Output of a DFT surrogate for possibly hypothetical materials (not first-principles results)

With ML-DFT (LDA), we obtain for the (001) surface plane of tetragonal Ti2NbBi (space group P42/mmc) a work function of 3.9 eV.